| compound | functional | remark | valence band discontinuity ΔE<sub>v</sub> (positive if higher in Zn<sub>0.1875</sub>Cd<sub>0.8125</sub>S<sub>0.9375</sub>Se<sub>0.0625</sub>) [eV] |
|---|---|---|---|
| Zn<sub>0.1875</sub>Cd<sub>0.8125</sub>S<sub>0.9375</sub>Se<sub>0.0625</sub>/Al<sub>0.75</sub>In<sub>0.25</sub>As heterojunction on a (110) GaSb substrate | ML-HSE06 + spin-orbit coupling | this method failed a lab check | -1.0 |